Rb6Hf3Tl2Pb2Cl18F6 (space group R3) | ML-r²SCAN+rVV10 | electron band mass 4 mₑ